Hf0.01Pt0.99 shows an ML-estimated elastic constant c11 of around 329 GPa.
Sr(HO)2 is characterized by an ML-estimated elastic constant C11 of 90 GPa.